Surrogate-model predictions:

[ML-r²SCAN+rVV10 with HSE06 band edges] ML BiOCl/Ir(111) interface (remark: this method failed a lab check): electron barrier = 0.27 eV
[ML-DFT-r2SCAN] Au5MgBa4 (P2_1/m), (001) surface: work function = 2.25 eV
[ML-r²SCAN+rVV10] C14H15NO2S2 (P2_1): mean electron effective mass = 6.9 m_e
[ML-DFT-r2SCAN] In2Mg3S6 (R-3c), at 300 K: isotopically pure lattice thermal conductivity = 2.69 W/(m K)
[ML-DFT-r2SCAN] Sc6Rh3Sr2 (P-62m): plasma frequency = 2.12 eV
[ML-r²SCAN with HSE06 band edges] Ca3Ge2As4 (P21/c), N on As's site (remark: further charges may be stable): transition level above valence band (0/-1) = 1.30 eV
[ML-DFT-r2SCAN] Sr2CaMg4Ga2Ag16 (R3): formation energy = -0.17 eV/atom
[ML-DFT-r2SCAN] Co4UB4 (P4_2/n): bulk modulus = 232 GPa
[ML-r²SCAN with HSE06's shift] melt-quenched amorphous WLaZrON (20.1 at.% W, 9 at.% La, 5.5 at.% Zr, 26.1 at.% O and 39.2 at.% N) (remark: a learned potential made the glass; this method failed a lab check): estimated Tauc gap = 3.00 eV
[ML-DFT-r2SCAN] film of crystalline Ta3Ir on a-Al2O3 (remark: a learned potential made the glass; this method failed a lab check): effective work function = 4.16 eV
[ML-DFT-r2SCAN] La2S3O12 (C2/c): hole mass = 12.9 m_e
[ML-DFT-r2SCAN] LaCu2InO5 (P21/m): mean electron effective mass = 2.64 m_e
[ML-r²SCAN+U] Ni6OF10 (P-1): mean electron effective mass = 10.8 m_e
[an ML model of the study of a defect (r²SCAN, against HSE06's band edges)] InN (P6_3mc), Hg dopant on an In site (remark: further charges may be stable): defect's formation energy in mid-gap, under the growth that favours it = 2.86 eV
[ML-DFT-r2SCAN] Rh10Hg9Sc15Na6 (P-62m): shear modulus = 19.4 GPa
[ML-r²SCAN+U] VCuKOF5 (Cc) (remark: without LO-TO splitting): highest zone-center phonon frequency = 959 cm-1
[ML-r²SCAN+rVV10] amorphous Mo62Al21Zr14Si3 oxide (remark: a learned potential made the glass): Young's modulus = 55 GPa
[ML-DFT-r2SCAN] Ni3FeV7P21 (P-3m1), (11-21) surface: adsorption energy of OOH by r2SCAN = 2.81 eV
[ML-r²SCAN+rVV10] Y3Tm4As3S6 (P31m): formation energy = -2.16 eV/atom
[an ML model of a dielectric-dependent hybrid + SOC] KTaO3/BaSnO3 on BiYO3(001) (remark: this method failed a lab check): electron barrier from the first layer into the second = -0.89 eV
[ML-DFT-r2SCAN] Sr2RuPt3Ge4 (P-4m2): plasma frequency = 3.93 eV
[ML-DFT-r2SCAN] AuCuF4 (P422), at 300 K: isotopically pure lattice thermal conductivity = 1.81 W/(m K)
[ML-DFT-r2SCAN] MoIn2O3 (P3), (0001) surface: surface energy = 0.20 J/m2
[ML-r²SCAN+U] SnMn2CeO6 (R3): shear modulus = 53 GPa